glassy Hf-La-O (cation ratio Hf:La = 59:41) | ML-r²SCAN with HSE06's shift (remark: a learned potential made the glass; this method failed a lab check) | predicted optical band gap Eg from the Tauc plot 5.44 eV
amorphous Zn36S45Pb19 | ML-r²SCAN with HSE06's shift (remark: a learned potential made the glass; this method failed a lab check) | predicted optical band gap Eg from the Tauc plot 1.79 eV